Surrogate-model predictions

ML-predicted HSE06 hybrid DFT run on hafnium zirconate (space group Pc), vacancy–Mg defect pair (v_Hf–Mg_Hf), an ordered alloy (remark: shallow levels aren't counted) finished: charge-state transition level (4-/6-) referenced to the VBM = 2.4 eV
estimated HSE06 hybrid DFT run on diamond cubic elemental silicon, Sn–Au defect pair (Sn_Si–Au_Si) (remark: shallow levels aren't counted) finished: charge-state transition level (+/0) referenced to the VBM = 0.26 eV
surrogate HSE06 hybrid DFT run on rutile stannic oxide (space group P4_2/mnm), Cr–vacancy defect pair (Cr_i–v_O) (remark: shallow levels aren't counted) finished: charge-state transition level (2+/+) referenced to the VBM = 2.36 eV
estimated HSE06 hybrid DFT run on polar orthorhombic hafnium dioxide (space group Pca2_1), Se–C defect pair (Se_O–C_O) (remark: shallow levels aren't counted) finished: charge-state transition level (8+/6+) referenced to the VBM = 0.62 eV
ML-HSE06 hybrid DFT run on 4H-carborundum, Sn–B defect pair (Sn_C–B_C) (remark: shallow levels aren't counted) finished: charge-state transition level (2+/+) referenced to the VBM = 0.16 eV
estimated HSE06 hybrid DFT run on zinc blende boron nitride, Cu–vacancy defect pair (Cu_i–v_N) (remark: shallow levels aren't counted) finished: charge-state transition level (0/-) referenced to the VBM = 5.07 eV
ML-HSE06 hybrid DFT run on diamond-cubic germanium (space group Fd-3m), Be–Ag defect pair (Be_Ge–Ag_Ge) (remark: shallow levels aren't counted) finished: charge-state transition level (2-/3-) referenced to the VBM = 0.69 eV
ML-estimated HSE06 hybrid DFT run on monoclinic ZrO2 (space group P21/c), Li on Zr's site next to S on O's site (remark: shallow levels aren't counted) finished: charge-state transition level (-/3-) referenced to the VBM = 2.85 eV